Within ML-r²SCAN+rVV10 with HSE06 band edges, a Rh(001) coating on rhombohedral perovskite-type LaAlO3(11−20) is found to have an n-SBH of 2.0 eV. Within ML-r²SCAN+rVV10 with HSE06 band edges, a Pt3Sn(111) coating on β-YF3-type YF3(111) is found to have an n-SBH of 4.8 eV. Within ML-r²SCAN+rVV10 with HSE06 band edges, a Pd(001) coating on K2NiF4-type Sr2TiO4(001) is found to have an n-SBH of 1.3 eV. Within ML-r²SCAN+rVV10 with HSE06 band edges, an Ir(001) coating on rock salt-type NaF(001) is found to have an n-SBH of 4.9 eV. a Fe(110) coating on Zr-ended orthorhombic perovskite-type CaZrO3(010) was studied in ML-r²SCAN+rVV10 with HSE06 band edges, where its n-SBH equals 2.0 eV. Within ML-r²SCAN+rVV10 with HSE06 band edges, Au(111) on CaO(001) (rock salt structure) is found to have an n-SBH of 3.6 eV. Sn(100) on MgF2(110) (rutile structure) was studied in ML-r²SCAN+rVV10 with HSE06 band edges, where its n-SBH equals 2.6 eV. Within ML-r²SCAN+rVV10 with HSE06 band edges, a Ga(010) coating on cuprite-type Cu2O(111) is found to have an n-SBH of 0.9 eV. a Pt3Sn(111) coating on B-type pentoxide-type Nb2O5(111) was studied in ML-r²SCAN+rVV10 with HSE06 band edges, where its n-SBH equals 0.9 eV. Within ML-r²SCAN+rVV10 with HSE06 band edges, Ni(001) on GaPO4(01−12) (berlinite structure) is found to have an n-SBH of 2.5 eV. a Fe(110) coating on fluorite-type BaF2(110) was studied in ML-r²SCAN+rVV10 with HSE06 band edges, where its n-SBH equals 3.0 eV. TiN(001) on CaO(110) (rock salt structure) was studied in ML-r²SCAN+rVV10 with HSE06 band edges, where its n-SBH equals 1.4 eV. Within ML-r²SCAN+rVV10 with HSE06 band edges, a Zr(0001) coating on rock salt-type KBr(001) is found to have an n-SBH of 1.2 eV. a Pb(001) coating on rock salt-type KBr(001) was studied in ML-r²SCAN+rVV10 with HSE06 band edges, where its n-SBH equals 2.5 eV. an Ir(111) coating on rock salt-type NaF(001) was studied in ML-r²SCAN+rVV10 with HSE06 band edges, where its n-SBH equals 5.0 eV. Within ML-r²SCAN+rVV10 with HSE06 band edges, an Al(001) coating on orthorhombic perovskite-type LaScO3(010) is found to have an n-SBH of 2.2 eV. a Tl(0001) coating on ilmenite-type MgTiO3(10−14) was studied in ML-r²SCAN+rVV10 with HSE06 band edges, where its n-SBH equals 0.8 eV. In(101) on SrO(110) (rock salt structure) was studied in ML-r²SCAN+rVV10 with HSE06 band edges, where its n-SBH equals 1.2 eV. Within ML-r²SCAN+rVV10 with HSE06 band edges, an Al(001) coating on wolframite-type MgWO4(010) is found to have an n-SBH of 0.4 eV. Within ML-r²SCAN+rVV10 with HSE06 band edges, Mo(110) on Sn-ended SrSnO3(010) (orthorhombic perovskite structure) is found to have an n-SBH of 0.2 eV. Ni(111) on CaTiO3(100) (orthorhombic perovskite structure) was studied in ML-r²SCAN+rVV10 with HSE06 band edges, where its n-SBH equals 0.2 eV. Within ML-r²SCAN+rVV10 with HSE06 band edges, a Rh(111) coating on ilmenite-type MgTiO3(10−14) is found to have an n-SBH of 1.5 eV. Within ML-r²SCAN+rVV10 with HSE06 band edges, a Pt3Sn(111) coating on sinoite-type Si2N2O(010) is found to have an n-SBH of 4.7 eV. a CuAu(101) coating on wurtzite-type ZnO(11−20) was studied in ML-r²SCAN+rVV10 with HSE06 band edges, where its n-SBH equals 0.4 eV. Within ML-r²SCAN+rVV10 with HSE06 band edges, a Nb(110) coating on Ga2O3(100) (β-gallia type) is found to have an n-SBH of 0.2 eV. Ir(001) on MgSiN2(100) (β-NaFeO2 structure) was studied in ML-r²SCAN+rVV10 with HSE06 band edges, where its n-SBH equals 3.5 eV. a Pt(001) coating on lithiophosphate-type Li3PO4(010) was studied in ML-r²SCAN+rVV10 with HSE06 band edges, where its n-SBH equals 4.9 eV. a Nb(110) coating on wolframite-type MgWO4(−111) was studied in ML-r²SCAN+rVV10 with HSE06 band edges, where its n-SBH equals 0.7 eV. Within ML-r²SCAN+rVV10 with HSE06 band edges, a Cr(110) coating on orthorhombic perovskite-type LaScO3(001) is found to have an n-SBH of 1.4 eV. Within ML-r²SCAN+rVV10 with HSE06 band edges, a Cu3Au(111) coating on ZrO2(101) (tetragonal zirconia type) is found to have an n-SBH of 1.7 eV. Tl(0001) on YOF(0001) (rhombohedral oxyfluoride structure) was studied in ML-r²SCAN+rVV10 with HSE06 band edges, where its n-SBH equals 2.4 eV. CuPd(110) on Sb2O3(100) (valentinite structure) was studied in ML-r²SCAN+rVV10 with HSE06 band edges, where its n-SBH equals 1.4 eV.